| crystal | symmetry | system | method | remark | result |
|---|---|---|---|---|---|
| ZrMg6O8 | #225 | vacant O site | ML-r2SCAN with HSE06 band edges | further charges may be stable | (0/+) charge transition level above the VBM 4.09 eV |
| ordered Mg0.2Cd0.8Te | #160 | Y replacing Cd | ML-DFT-HSE06 | further charges may be stable | (0/+) charge transition level above the VBM 1.80 eV |
| TeSe3 | Pbcn | (110) surface, from the bulk band edges | ML-DFT-HSE06 | - | IP 5.38 eV |
| Fr2RbCuF6 | Fm-3m | - | ML-DFT-r2SCAN | - | modulus of rigidity 16.2 GPa |